Machine-learning estimates, not calculations

Fd-3m TiW(100) [bcc (100)] on I4/mcm RbN3(001) was studied in ML-r²SCAN+rVV10 (remark: this method failed a lab check: work of separation), where its ideal work of separation equals 1.82 J/m².
Fm-3m TaN(100) on Fd-3m LiZn(111) was studied in ML-r²SCAN+rVV10, where its ideal work of separation equals 1.47 J/m².